compound; symmetry; system; theory; ionization energy [eV]
trigonal strontium zinc oxide; P3121; (0001) surface plane; ML-DFT (PBEsol); 4.17
orthorhombic Al2SnS4; Cccm; (130) surface plane; ML-DFT (r2SCAN); 6.18
cubic RbCaYWO6; F-43m; (210) surface plane; ML-DFT (r2SCAN); 4.83
tetragonal CuMg2AlSe4; I-4; (112) surface plane; ML-r2SCAN+rVV10; 5.31
Sn3MoO6; C2/c; (001) surface; ML-r2SCAN+rVV10; 5.90
tetragonal Li2Ra3Te2F4; I4/mmm; (310) surface plane; ML-DFT (r2SCAN); 3.66
tetragonal NaBaHgSb; P4/nmm; (001) surface plane; ML-DFT (r2SCAN); 3.20
monoclinic InGaO3; C2/c; (100) surface plane; ML-DFT (r2SCAN); 7.13
RbTlCdSe3; Cc; (110) surface; ML-r2SCAN+rVV10; 4.98
Bi3O3N; R-3m; (10-14) surface; ML-DFT (r2SCAN); 4.22
triclinic C21H15NO8; P1; (010) surface plane; ML-DFT (r2SCAN); 5.74
rhombohedral thallium hexafluoroantimonate; R-3; (3-2-12) surface plane; ML-r2SCAN+rVV10; 8.83